SrCaP2O7 (P21/c, no. 14), calculated at 300 K
functional: ML-DFT (r2SCAN)
isotope-pure lattice thermal conductivity (LTC): 1.39 W m-1 K-1

C6H16Br4CuN2 (P-1, no. 2), temperature: 300
functional: ML-DFT (r2SCAN)
r2SCAN-BTE orientationally averaged lattice thermal conductivity at 300 K in the isotopically pure limit: 0.84 W m-1 K-1

Ca2PrTaO6 (P-1), temperature: 300
functional: ML-DFT (r2SCAN)
r2SCAN-BTE orientationally averaged lattice thermal conductivity at 300 K in the isotopically pure limit: 2.41 W m-1 K-1

HfNb4O12 (I-4, no. 82), calculated at 300 K
functional: ML-DFT (r2SCAN)
isotope-pure lattice thermal conductivity (LTC): 2.12 W m-1 K-1

Rb4U3O10 (Cmmm), at 300 K
functional: ML-r2SCAN+U
isotope-pure lattice thermal conductivity (LTC): 3.17 W m-1 K-1

Sr4MnCrN6 (P-1, no. 2), calculated at 300 K
functional: ML-DFT (r2SCAN)
isotope-pure lattice thermal conductivity (LTC): 3.4 W m-1 K-1

Li2MnTiO4 (Pc, no. 7), temperature: 300
functional: ML-DFT (r2SCAN)
r2SCAN-BTE orientationally averaged lattice thermal conductivity at 300 K in the isotopically pure limit: 9.5 W m-1 K-1

Zn3Be2O5 (C2, no. 5), temperature: 300
functional: ML-DFT (r2SCAN)
r2SCAN-BTE orientationally averaged lattice thermal conductivity at 300 K in the isotopically pure limit: 21.6 W m-1 K-1